Crystal, Space group, Method, Reflectance at the dip minimum [%]
GeZr2Rh3, P4/mmm, ML-r2SCAN, 45